Estimated by a model fitted to DFT

{"formula": "film of hexagonal AlB2(0001) on orthorhombic Zn2SnO4(101) [spinel (111)]", "xc": "ML-predicted r2SCAN+rVV10", "remark": "this method failed a lab check: work of separation", "separation work [J/m2]": 1.9}
{"formula": "film of TaN(10-10) [P-62m] on cubic HfRu(110)", "xc": "ML-predicted r2SCAN+rVV10", "separation work [J/m2]": 4.2}
{"formula": "film of cubic TmAu(110) on monoclinic TaSb2(10-1)", "xc": "ML-predicted r2SCAN+rVV10", "separation work [J/m2]": 1.8}
{"formula": "film of CuAu-I-type MnPt(110) on β-Co(110)", "xc": "ML-predicted r2SCAN+rVV10", "separation work [J/m2]": 4}
{"formula": "R-3 CaSnF6(11-20) on Fm-3m CaO(100)", "xc": "ML-predicted r2SCAN+rVV10", "separation work [J/m2]": 0.6}
{"formula": "film of rock-salt ThGe(100) on orthorhombic V2B3(010)", "xc": "ML-predicted r2SCAN+rVV10", "separation work [J/m2]": 4.1}
{"formula": "film of hexagonal PtSn(10-10) on tetragonal CuAlSe2(110)", "xc": "ML-predicted r2SCAN+rVV10", "remark": "this method failed a lab check: work of separation", "separation work [J/m2]": 1.2}
{"formula": "R-3m Sb(0001) on Pnma BiF3(100)", "xc": "ML-predicted r2SCAN+rVV10", "remark": "this method failed a lab check: work of separation", "separation work [J/m2]": 0.3}
{"formula": "film of 3C-Ag(111) on SiO2(100) [I-42d]", "xc": "ML-predicted r2SCAN+rVV10", "remark": "this method failed a lab check: work of separation", "separation work [J/m2]": 1.4}
{"formula": "Fm-3m Pt(110) on Pm-3m HoTl(110)", "xc": "ML-predicted r2SCAN+rVV10", "separation work [J/m2]": 4.7}
{"formula": "Fm-3m LaS(100) on I4/mmm Pa(101)", "xc": "ML-predicted r2SCAN+rVV10", "separation work [J/m2]": 1.9}
{"formula": "P42/mnm CrO2(100) on Fm-3m BaS(100)", "xc": "ML-predicted r2SCAN+rVV10", "remark": "this method failed a lab check: work of separation", "separation work [J/m2]": 1.1}
{"formula": "film of hexagonal Si3N4(11-20) on cubic Li2Se(110)", "xc": "ML-predicted r2SCAN+rVV10", "separation work [J/m2]": 1.6}
{"formula": "P6/mmm ThNi2(0001) on R-3m CsICl2(11-20)", "xc": "ML-predicted r2SCAN+rVV10", "remark": "this method failed a lab check: work of separation", "separation work [J/m2]": 2.7}
{"formula": "I4/m Ti4O5(101) on P-6m2 ZrTe(11-20)", "xc": "ML-predicted r2SCAN+rVV10", "separation work [J/m2]": 2.2}
{"formula": "film of hexagonal Ru(0001) on hexagonal close-packed Lu(0001)", "xc": "ML-predicted r2SCAN+rVV10", "separation work [J/m2]": 4.3}
{"formula": "film of CsCl-type TiRe(111) on orthorhombic Sn2S3(001)", "xc": "ML-predicted r2SCAN+rVV10", "remark": "this method failed a lab check: work of separation", "separation work [J/m2]": 3.1}
{"formula": "P-6m2 MoC(10-10) on Pm-3m FeNi3(110)", "xc": "ML-predicted r2SCAN+rVV10", "separation work [J/m2]": 4.4}
{"formula": "Si2N2O(110) (sinoite structure)–Al(111) interface", "xc": "ML-predicted r2SCAN+rVV10", "remark": "this method failed its lab check", "ideal work of separation (W_sep) [J/m2]": 1.7}
{"formula": "Pm-3n Nb3Ge(100) on Fm-3m TaC(100)", "xc": "ML-predicted r2SCAN+rVV10", "separation work [J/m2]": 3}
{"formula": "film of α-V3S(101) on triclinic Te3SeO8(001)", "xc": "ML-predicted r2SCAN+rVV10", "remark": "this method failed a lab check: work of separation", "separation work [J/m2]": 3.1}
{"formula": "film of hexagonal Hf5Ge3(10-10) on cubic GaAs(110)", "xc": "ML-predicted r2SCAN+rVV10", "remark": "this method failed a lab check: work of separation", "separation work [J/m2]": 2.4}
{"formula": "Pm-3m BaSnO3(110) on I-42d CdSnAs2(110)", "xc": "ML-predicted r2SCAN+rVV10", "separation work [J/m2]": 1.3}
{"formula": "film of cubic LaMg2(111) on face-centered cubic Ac(111)", "xc": "ML-predicted r2SCAN+rVV10", "separation work [J/m2]": 1.6}
{"formula": "Pm-3n V3Sb(100) on P-62m Yb3Si5(10-11)", "xc": "ML-predicted r2SCAN+rVV10", "separation work [J/m2]": 2.9}
{"formula": "film of cubic ZrN(100) on cubic MgAg(100)", "xc": "ML-predicted r2SCAN+rVV10", "separation work [J/m2]": 2.3}
{"formula": "Pm-3m TmAu(110) on P63/mmc NiSb(10-11)", "xc": "ML-predicted r2SCAN+rVV10", "separation work [J/m2]": 2.6}
{"formula": "ZnAl2O4(001) (spinel structure)–Cu(111) interface", "xc": "ML-predicted r2SCAN+rVV10", "remark": "this method failed a lab check: a work of adhesion's change between two substrates", "ideal work of separation (W_sep) [J/m2]": 0.9}
{"formula": "Pm-3m TiRu(110) on P63/mmc Ti2AlN(10-10)", "xc": "ML-predicted r2SCAN+rVV10", "separation work [J/m2]": 2.8}
{"formula": "film of hexagonal Mg(0001) on cubic TaN(100)", "xc": "ML-predicted r2SCAN+rVV10", "separation work [J/m2]": 1.3}
{"formula": "film of TiSi2(010) [Cmcm] on β-Co(100)", "xc": "ML-predicted r2SCAN+rVV10", "separation work [J/m2]": 5.8}
{"formula": "film of hexagonal Sc5Si3(0001) on hexagonal Zr5Si3(0001)", "xc": "ML-predicted r2SCAN+rVV10", "separation work [J/m2]": 3.8}